Estimates, from a fitted model

Columns: ML-estimated Debye temperature [K]; ML-estimated formation enthalpy [eV/atom]; ML-estimated coefficient of thermal conductivity [W/(m K)]; ML-estimated melting temperature [K]; ML-estimated average atomic volume [Å³]
intermetallic Zr(NaSn)6 = 202, -0.29, 1.18, 815, 29
intermetallic Ir0.3Mo0.7 (Fm-3m, No. 225) = 386, -0.11, 16.8, 2327, 15.1
Bi2Cd = 114, 0.00, 8.2, 457, 30
Ca2Ir3Sn5 = 226, -0.57, 11.7, 1523, 21
intermetallic SmHfPb3 = 168, -0.47, 10.6, 1443, 26
Ge2.142Si0.0675Pb0.1575Sb1.998Te4.644 = 188, -0.18, 0.72, 766, 29
intermetallic Zr4NiGa = 271, -0.47, 8.0, 1456, 19.5
intermetallic Sm4Ga12Pt = 319, -0.63, 18.6, 1331, 19.4
Sr2BaSb2 (strontium barium antimonide) = 179, -1.19, 1.93, 1592, 41
Au3Dy16Ta4 (C2/m) = 168, -0.24, 1.13, 1349, 27
C3Se4 = 152, 0.47, 2.43, 502, 22
Lu0.49Sc0.51MnSi = 391, -0.65, 3.85, 1723, 16.8
Mo4Ga19.5S1.5 (molybdenum gallium sulfide) = 291, -0.22, 2.01, 1000, 18.1
CsZrON = 261, -2.09, 2.57, 1591, 19.8
intermetallic NdAg4Sn (P6/mmm, No. 191) = 216, -0.33, 20.8, 1234, 21
Li0.3P0.01S2Ta0.99 = 259, -1.28, 2.86, 1631, 18.4
Ca0.93Sr0.07CuO2 = 470, -2.02, 5.5, 1626, 12.1
PtSb1.3Sn0.7 = 246, -0.50, 3.15, 1261, 23
Zr0.75Te0.25 (P63/mmc) = 228, -0.63, 4.34, 1949, 22
LiEu3Ta9Cr3O22 = 413, -2.86, 2.48, 2051, 12.0
Mg0.9Sc0.1Pd1.25Sb (magnesium scandium palladium antimonide) = 261, -0.70, 14.6, 1388, 19.4
AsCaFZn = 349, -2.00, 2.66, 1505, 17.8
LuFe6Al2.4Si3.6 (lutetium iron aluminum silicide) = 553, -0.45, 6.4, 1604, 12.8
intermetallic SrCdSn = 224, -0.52, 1.66, 1212, 29
Tl2InGe4HSe11 = 166, -0.38, 0.480, 780, 27
TaAsRhKr2 = 203, -0.51, 3.28, 1067, 19.9
PtSnSe4 (C2/m) = 202, -0.40, 4.70, 1077, 23
BaPd2P2 (barium palladium phosphide) = 263, -0.87, 20.7, 1476, 20
Tl3OsAg3Se5 (thallium osmium silver selenide) = 130, -0.23, 0.323, 880, 24
Hf0.44Ta0.56 (Im-3m) = 169, -0.03, 15.9, 2375, 20
Y2CoAl8 = 516, -0.46, 29.6, 1555, 18.0
Ni2SeO = 308, -0.70, 8.0, 1417, 12.5